Values estimated by a neural network:

## FeCoO in P-62m
ML-DFT (r2SCAN) results
average phonon wavenumber: 259 cm^-1

## Zr2NbSi in Fm-3m
ML-DFT (r2SCAN) results
average phonon wavenumber: 172 cm^-1

## BiZn2ScO6 in R3, rhombohedral
ML-DFT (r2SCAN) results
average phonon wavenumber: 323 cm^-1

## Gd4SiO8 in Pnma, orthorhombic
ML-DFT (r2SCAN) results
average phonon wavenumber: 356 cm^-1

## MoGaO3 in P-1, triclinic
ML-r2SCAN+U results
average phonon wavenumber: 374 cm^-1

## C4H7O2N in P21
ML-DFT (r2SCAN) results
average phonon wavenumber: 1122 cm^-1

## antifluorite magnesium methanide
ML-DFT (r2SCAN) results
average phonon wavenumber: 345 cm^-1

## SrBrF in P4/nmm
ML-r2SCAN+rVV10 results
average phonon wavenumber: 161 cm^-1

## Sc5Fe2Sn3O14 in C2/m, monoclinic
ML-r2SCAN+U results
average phonon wavenumber: 335 cm^-1

## AgSbS2 in I-42d
ML-DFT (r2SCAN) results
average phonon wavenumber: 151 cm^-1

## IrZn2 in P-4m2
ML-DFT (r2SCAN) results
average phonon wavenumber: 147 cm^-1

## RuO(OH) in Pmn2_1, orthorhombic
ML-r2SCAN+U results
average phonon wavenumber: 691 cm^-1